A fitted model's guesses for known or invented materials (not simulated directly).

We ran ML-r2SCAN + SOC on CsBiF$_{8}$ (P4/nmm, No. 129) and found that its r2SCAN gap with the coupling is 2.0 eV. When CsRb$_{2}$BSe$_{3}$ (Pmmn, No. 59) is calculated with ML-r2SCAN + SOC, the r2SCAN gap with the coupling is 2.5 eV. When Sn4WSiO9 (I-4) is calculated with ML-r2SCAN + SOC, the r2SCAN gap with the coupling is 2.4 eV. We ran ML-r2SCAN + SOC on Sr$_{4}$Tl$_{3}$ZnP$_{3}$F$_{36}$ (P$\bar{6}$2m, No. 189) and found that its r2SCAN gap with the coupling is 2.3 eV.